Machine-learning estimates, not calculations

[ML-r²SCAN+rVV10] tetragonal NbAs (001)/hexagonal SrPd5 (10-10) interface: work of separation W_sep = 4.65 J m⁻²
[ML-r²SCAN+rVV10] tetragonal Hf3Si2 (110)/cubic LaSn3 (100) interface: work of separation W_sep = 2.96 J m⁻²
[ML-r²SCAN+rVV10] orthorhombic Ba2In2O5 (100)/body-centered cubic Ag3PO4 (100) interface: work of separation W_sep = 2.1 J m⁻²
[ML-r²SCAN+rVV10] tetragonal Sr2TiO4 (001)/tetragonal AlInAs2 (001) [zincblende (100)] interface: work of separation W_sep = 0.82 J m⁻²
[ML-r²SCAN+rVV10] cubic Cs2PbCl6 (110)/cubic PbF2 (110) interface: work of separation W_sep = 0.18 J m⁻²
[ML-r²SCAN+rVV10] Pnma Ni2Ge(001) on R-3m Cs2O(0001) (remark: this method failed a lab check: work of separation): work of separation W_sep = 0.6 J m⁻²
[ML-r²SCAN+rVV10] K (110)/WB (112) (α-MoB structure) interface (remark: this method has passed no lab check, and failed one on pairs that react): work of separation W_sep = 1.22 J m⁻²
[ML-r²SCAN+rVV10] C49 HfGe2 (021)/cubic Si (110) interface (remark: this method failed a lab check: work of separation): work of separation W_sep = 2.01 J m⁻²
[ML-r²SCAN+rVV10] Im-3m Ta(110) on Pnnm FeAs2(001) (remark: this method failed a lab check: work of separation): work of separation W_sep = 3.91 J m⁻²
[ML-r²SCAN+rVV10] tetragonal NbAs (001)/tetragonal Si3Ge (110) [diamond structure (100)] interface (remark: this method failed a lab check: work of separation): work of separation W_sep = 3.55 J m⁻²
[ML-r²SCAN+rVV10] Pm-3m SrHg(100) on I-4 Zr3Te(110): work of separation W_sep = 2.5 J m⁻²
[ML-r²SCAN+rVV10] B32 LiGa (111)/cubic TiN (100) interface: work of separation W_sep = 1.17 J m⁻²
[ML-r²SCAN+rVV10] Li (110)/WSi2 (001) (molybdenum disilicide structure) interface (remark: this method has passed no lab check, and failed one on pairs that react): work of separation W_sep = 2.39 J m⁻²
[ML-r²SCAN+rVV10] cubic LaSn3 (100)/α-Al (111) interface: work of separation W_sep = 1.49 J m⁻²
[ML-r²SCAN+rVV10] cubic InP (110)/orthorhombic inverse perovskite Sr3SiO (001) interface: work of separation W_sep = 1.43 J m⁻²
[ML-r²SCAN+rVV10] α-W (110)/orthorhombic V3B4 (110) interface: work of separation W_sep = 5.2 J m⁻²